Estimates, from a fitted model

For each compound: ML-estimated band-gap energy [electron volts]; ML-estimated room-temperature thermal conductivity [W/(m K)]; ML-estimated bulk modulus [GPa]
K6Sr2Zn2Sn4Se15 is 2.1 0.55 21.8
Pb3CdTa2O9 is 3.4 1.17 100
Li0.68Zn0.32Ge1.5Ga0.5N3 is 3.5 14.0 148
BeRbBr3 is 6.1 0.65 12.6
Mg4CsAs3 is 1.5 2.50 30.7
Hf2S5 is 2.2 4.82 45.3
Al0.64In0.13Ga0.23N0.8O0.2 is 4.0 7.8 165
tetragonal MnSb1.9As0.1O4 (P42/mbc, no. 135) is 2.7 2.30 48.1